{"compound": "Au2 Ca1 Si1 Te4", "space_group": "#23", "method": "ML-r2SCAN+rVV10", "predicted dE_g/d ln V [eV]": 6.60}
{"compound": "N11H11ClO2", "space_group": "P21", "method": "ML-r2SCAN+rVV10", "predicted dE_g/d ln V [eV]": 0.27}